Learned estimates of DFT results for known or invented materials (not simulated directly)

crystal & space group & theory & magnetic moment per atom [Bohr magnetons per atom] \\
\hline
Cs2PbTeS4 & I4/mcm & ML-r²SCAN+rVV10 & 0.000 \\